Interstitial Ge in BaGe2O5 in P-1 (in the growth that favours it most) was studied in ML-r2SCAN with HSE06 band edges (remark: further charges may be stable), where its ΔEf(q = +2) with the Fermi energy at the VBM equals -1.50 eV. Within ML-r2SCAN with HSE06 band edges, Cu at an interstitial site (Cuᵢ) in TeO₂ in P4₁2₁2 (in the growth that favours it most) (remark: further charges may be stable) is found to have a ΔEf(q = +2) with the Fermi energy at the VBM of -2.03 eV. A Mo-on-Zn antisite (Mo_Zn) in cubic double perovskite Sr₂ZnMoO₆ (in the growth that favours it most) was studied in ML-r2SCAN with HSE06 band edges (remark: further charges may be stable), where its ΔEf(q = +2) with the Fermi energy at the VBM equals -5.68 eV. Within ML-r2SCAN with HSE06 band edges, a Ce dopant on a Zn site (Ce_Zn) in ordered ZnSe₀.₅S₀.₅ in P4̄m2 (in the growth that favours it most) (remark: further charges may be stable) is found to have a ΔEf(q = +2) with the Fermi energy at the VBM of 0.14 eV. Within ML-r2SCAN with HSE06 band edges, the S self-interstitial (Sᵢ) in CeDyS₃ in Pnma (in the growth that favours it most) (remark: further charges may be stable) is found to have a ΔEf(q = +2) with the Fermi energy at the VBM of 0.85 eV. A Cr dopant on a Fe site (Cr_Fe) in FeAl₆Ge₄S₁₂ in I4̄3m (in the growth that favours it most) was studied in ML-r2SCAN with HSE06 band edges (remark: further charges may be stable), where its ΔEf(q = +2) with the Fermi energy at the VBM equals 0.20 eV. A missing Al atom (V_Al) in AlTa₃O₉ in C2/c (in the growth that favours it most) was studied in ML-r2SCAN with HSE06 band edges (remark: further charges may be stable), where its ΔEf(q = +2) with the Fermi energy at the VBM equals 2.92 eV. Within ML-r2SCAN with HSE06 band edges, interstitial Se in HgBeSe2 in Pmn21 (in the growth that favours it most) (remark: further charges may be stable) is found to have a ΔEf(q = +2) with the Fermi energy at the VBM of 1.33 eV. Within ML-r2SCAN+rVV10 with HSE06 band edges, a Nb dopant on a W site (Nb_W) in WN₂ in P6₃/mmc (in the growth that favours it most) (remark: further charges may be stable) is found to have a ΔEf(q = +2) with the Fermi energy at the VBM of 1.59 eV. Within ML-r2SCAN with HSE06 band edges, a missing Zn atom (V_Zn) in ordered Mg₀.₁₂₅Zn₀.₈₇₅Te in F4̄3m (in the growth that favours it most) (remark: further charges may be stable) is found to have a ΔEf(q = +2) with the Fermi energy at the VBM of 2.06 eV. Within ML-r2SCAN with HSE06 band edges, O vacancy in K2ZnO(O2) in Cmc21 (in the growth that favours it most) (remark: further charges may be stable) is found to have a ΔEf(q = +2) with the Fermi energy at the VBM of 0.04 eV. Within ML-r2SCAN+rVV10 with HSE06 band edges, a Ni dopant on an As site (Ni_As) in Rb₃Ag₃As₂ in R3̄m (in the growth that favours it most) (remark: further charges may be stable) is found to have a ΔEf(q = +2) with the Fermi energy at the VBM of 2.21 eV. A Mn dopant on a Mg site (Mn_Mg) in ordered Mg₀.₂₅Cd₀.₅Zn₀.₂₅Te in I4̄ (in the growth that favours it most) was studied in ML-r2SCAN+rVV10 with HSE06 band edges (remark: further charges may be stable), where its ΔEf(q = +2) with the Fermi energy at the VBM equals 0.65 eV. A missing Ga atom (V_Ga) in Sr₂YGaS₅ in Cmc2₁ (in the growth that favours it most) was studied in ML-r2SCAN with HSE06 band edges (remark: further charges may be stable), where its ΔEf(q = +2) with the Fermi energy at the VBM equals 0.10 eV. Within ML-r2SCAN+rVV10 with HSE06 band edges, a Be-on-Te antisite (Be_Te) in CdBeTe₂ in P4̄m2 (in the growth that favours it most) (remark: further charges may be stable) is found to have a ΔEf(q = +2) with the Fermi energy at the VBM of 1.89 eV. A Te-on-Zn antisite (Te_Zn) in Sr₃ZnTe₄ in P4̄3m (in the growth that favours it most) was studied in ML-r2SCAN+rVV10 with HSE06 band edges (remark: further charges may be stable), where its ΔEf(q = +2) with the Fermi energy at the VBM equals 0.35 eV. Within ML-r2SCAN+rVV10 with HSE06 band edges, the Se self-interstitial (Seᵢ) in ordered ZnS₀.₂₅Se₀.₇₅ in P4̄3m (in the growth that favours it most) (remark: further charges may be stable) is found to have a ΔEf(q = +2) with the Fermi energy at the VBM of 1.86 eV. Within ML-r2SCAN with HSE06 band edges, a Zr-on-Ti antisite (Zr_Ti) in Pb₃ZrTi₂O₉ in Pmm2 (in the growth that favours it most) (remark: further charges may be stable) is found to have a ΔEf(q = +2) with the Fermi energy at the VBM of 0.92 eV. The O self-interstitial (Oᵢ) in RaZn₂(SbO₄)₂ in P2₁/c (in the growth that favours it most) was studied in ML-r2SCAN with HSE06 band edges (remark: further charges may be stable), where its ΔEf(q = +2) with the Fermi energy at the VBM equals 0.90 eV. Within ML-r2SCAN+rVV10 with HSE06 band edges, Co on Al's site in Al2SbAs in P-4m2 (in the growth that favours it most) (remark: further charges may be stable) is found to have a ΔEf(q = +2) with the Fermi energy at the VBM of 2.74 eV. A missing O atom (V_O) in Na₈Ta₂O₉ in P1̄ (in the growth that favours it most) was studied in ML-r2SCAN with HSE06 band edges (remark: further charges may be stable), where its ΔEf(q = +2) with the Fermi energy at the VBM equals -5.45 eV. A missing H atom (V_H) in C₁₆H₉NO₂S in P1̄ (in the growth that favours it most) was studied in ML-r2SCAN with HSE06 band edges (remark: further charges may be stable), where its ΔEf(q = +2) with the Fermi energy at the VBM equals 0.51 eV. Within ML-r2SCAN+rVV10 with HSE06 band edges, a Na-on-Cs antisite (Na_Cs) in CsNaS in P4/nmm (in the growth that favours it most) (remark: further charges may be stable) is found to have a ΔEf(q = +2) with the Fermi energy at the VBM of 0.78 eV. Zn vacancy in Y2ZnGeO6 in Pca21 (in the growth that favours it most) was studied in ML-r2SCAN with HSE06 band edges (remark: further charges may be stable), where its ΔEf(q = +2) with the Fermi energy at the VBM equals 2.22 eV.